Estimated by a model fitted to DFT

orthorhombic BaMgF4(010)/orthorhombic ScAlO3(100) was studied in estimated r²SCAN+rVV10, where its interfacial work of separation equals 0.87 J m-2.

Within estimated r²SCAN+rVV10, tetragonal Zr5Te4(100)/monoclinic Cu2GeSe3(010) (remark: this method failed a lab check: work of separation) is found to have an interfacial work of separation of 1.13 J m-2.

Al3Sc(111) on top of NiSi2(111) was studied in estimated r²SCAN+rVV10 (remark: this method has passed no lab check, and failed one on pairs that react), where its interfacial work of separation equals 2.16 J m-2.

Within estimated r²SCAN+rVV10, Pt(111) on top of InTaO4(010) (remark: this method failed a lab check: a work of adhesion's change between two substrates) is found to have an interfacial work of separation of 1.31 J m-2.

Within estimated r²SCAN+rVV10, fcc Au(111)/orthorhombic Y3Ge4(001) is found to have an interfacial work of separation of 2.3 J m-2.

Within estimated r²SCAN+rVV10, P42/mnm RuO2(100) on P63/mmc MoTe2(0001) (remark: this method failed a lab check: work of separation) is found to have an interfacial work of separation of 0.41 J m-2.

tetragonal Ir3Si(101)/bcc Mo(100) was studied in estimated r²SCAN+rVV10, where its interfacial work of separation equals 5.23 J m-2.

Chevrel-phase Mo3Te4(10-11)/cubic LiCl(100) was studied in estimated r²SCAN+rVV10 (remark: this method failed a lab check: work of separation), where its interfacial work of separation equals 0.31 J m-2.